Estimated by a model fitted to DFT

## o-HfO2 (space group Pca21), Y incorporated on the Hf sublattice next to F in an interstitial position
ML-predicted HSE06 results
remark: shallow levels aren't counted
(-/2-) charge transition level above the VBM: 1.4 eV